Surrogate-model predictions

formula & space group & system & functional & result \\
\hline
θ-Al2O3 & - & Be substituting for Al and La at a site normally held by Al on neighbouring sites & ML-predicted HSE06 & complex binding energy, Be_Al(0) + La_Al(0) → Be_Al–La_Al(0) 0.82 eV \\
alpha-quartz SiO2 & P3221 & Sc_Si-Sn_Si complex & ML-HSE06 & binding energy (positive if they attract) (between neutral defects) 0.2 eV \\
monoclinic HfO2 & - & interstitial Co atom immediately neighbouring a vacancy left by a missing Hf atom & ML-HSE06 & reaction energy gain for v_Hf(-4) + Co_i(0) → v_Hf–Co_i(-4) 1.8 eV \\
monoclinic ZrO2 & - & As in place of one O atom next to a Cr interstitial & ML-HSE06 & binding energy of the +4 complex 0.14 eV \\
wurtzite AlN & - & oxygen on the nitrogen site next to an extra, interstitial chlorine atom & ML-estimated HSE06 & binding energy (positive if they attract) (O_N(+1) + Cl_i(0) → O_N–Cl_i(+1)) 0.6 eV \\